Ca5Si3 on AlGaN2(000-1)
functional: ML-r2SCAN with HSE06 band edges
remark: this method failed a lab check
n-type barrier height: 2.35 eV

RuGa/3C-SiC (001)
functional: ML-r2SCAN with HSE06 band edges
remark: this method failed a lab check
n-type barrier height: 0.75 eV

ReB2/AlN (000-1)
functional: ML-r2SCAN with HSE06 band edges
remark: this method failed a lab check
n-type barrier height: 2.29 eV

NbRh3/AlP (110)
functional: ML-r2SCAN with HSE06 band edges
remark: this method failed a lab check
n-type barrier height: 0.75 eV

YB12/AlN (10-10)
functional: ML-r2SCAN with HSE06 band edges
remark: this method failed a lab check
n-type barrier height: 2.35 eV

VPt on ZnS(001)
functional: ML-r2SCAN with HSE06 band edges
remark: this method failed a lab check
n-type barrier height: 1.19 eV

ScPt3/Si (110), with Mg segregation
functional: ML-r2SCAN with HSE06 band edges
remark: this method failed a lab check
n-type barrier height: 0.60 eV

ZrGa2/InAlAs2 (001)
functional: ML-r2SCAN with HSE06 band edges
remark: this method failed a lab check
n-type barrier height: 0.48 eV